Machine-learning estimates, not calculations

| formula | method | remark | work of separation [J/m²] |
|---|---|---|---|
| Cu(100)/Cs2PbCl6(111) | ML-estimated r2SCAN+rVV10 | this method failed a lab check: work of separation | 1.55 |
| TiN(100)/ThSe2(100) | ML-estimated r2SCAN+rVV10 | this method failed a lab check: work of separation | 0.75 |